We used a machine-learned model to estimate what the named method would give for every value below; these are not calculations or measurements. Some random noise has been added.

The best-site segregation energy (interface minus semiconductor interior) obtained with surrogate r2SCAN for a substitutional P atom at the buried interface of NiSi (MnP type)-covered SiGe(110) (remark: an idealized interface) is -1.06 eV.
The surrogate HSE06 data give the pair stabilization energy (energy saved by combining two neutral defects into a neutral complex) for an interstitial Nb atom and Re on the Ge sublattice in adjacent positions in the Ge lattice as about 2.07 eV.
Checked the surrogate r2SCAN segregation energy (minimum dopant energy over interface sites minus its energy within the semiconductor) for In occupying one Si site at the junction of PtSn and Si(110) (remark: an idealized interface) and got -1.5 eV.
The short answer is that the surrogate HSE06 pairwise binding energy for S at an interstitial site and one Bi atom in place of a host N atom side by side in AlN (P63mc) (remark: all defects neutral) is about 1.02 eV.
Within the surrogate HSE06 approximation, the trap binding energy (last interstitial only, all species neutral, positive if trapped) for the complex formed when the Pd_i defect joins a dopant-vacancy complex of composition In4V in Ge takes the value about 1.33 eV.
The interfacial work of separation that surrogate r2SCAN assigns to an interface holding 1.0e15 atoms/cm² of O between RuAl(110) and spinel-type MgAl2O4(001) (remark: not checked against measurements) is 0.8 J/m².
In this work, the pairing energy (isolated neutral defects minus neutral pair, positive if bound) for Y occupying one Zn site immediately neighbouring one La atom in place of a host Zn atom in wurtzite ZnO at the surrogate HSE06 level is about 0.07 eV.
The surrogate HSE06 number for the pairing energy (isolated neutral defects minus neutral pair, positive if bound) of the Zr-on-Ge substitution and interstitial Ti side by side in Ge (Fd-3m) is about 2.1 eV.
The binding energy (drop in energy from two distant neutral defects to one neutral pair) for the nearest-neighbour pair of a vacancy on the Ca sublattice and a single Mo interstitial in fluorite CaF2, according to surrogate HSE06, is 10.6 eV.
We report the surrogate HSE06 binding energy for the first-neighbour pair formed by a single Se atom replacing Si and Cd substituting for Si in silicon (remark: all defects neutral) as 2.6 eV.
Modelling Rh(001) bonded to tetragonal zirconia-type HfO2(001) with O at a coverage of 0.78 ML in between (remark: this method failed a lab check: a work of adhesion's change between two substrates) with surrogate r2SCAN+rVV10, one finds that the relaxed work of separation (cost per unit area of detaching the film, with the impurity on the more favourable face) is 0.7 J/m².
Surrogate HSE06 predicts the neutral complex binding energy for the nearest-neighbour pair of Ni occupying one Ge site and a single Cl atom replacing O in GeO2 (P42/mnm) to be about 3.84 eV.
The surrogate HSE06 functional places the defect-pair binding energy for the nearest-neighbour configuration of a single In atom replacing Ge and Co on the Si sublattice in SiGe (F-43m) (remark: all defects neutral) at 0.1 eV.
In this work, the defect-pair binding energy for substitutional F on the O site and one Au atom in place of a host In atom on neighbouring sites in bixbyite In2O3 (remark: all defects neutral) at the surrogate HSE06 level is 1.57 eV.
Using surrogate HSE06, we find that the binding energy for the nearest-neighbour pair of Au substituting for Sc and the N-on-O substitution in bixbyite Sc2O3 (remark: all defects neutral) is 1.0 eV.
In the surrogate r2SCAN description of the Ag interstitial at the Si(001) face beneath a layer of Sb (remark: an idealized interface), the segregation energy (final minus initial energy as the dopant leaves the semiconductor interior for the best interface site) is -2.7 eV.
